Machine-learning estimates, not calculations

crystal & theory & remark & work of separation W$_{sep}$ [J/m^2] \\
\hline
α-Ta(110)/α-Ge$_{3}$N$_{4}$(10$\bar{1}$0) stack & estimated r2SCAN+rVV10 & this method failed a lab check: work of separation & 4.31 \\
Fd-3m LuRh2(100) on F-43m AlP(110) & estimated r2SCAN+rVV10 & this method failed a lab check: work of separation & 2.44 \\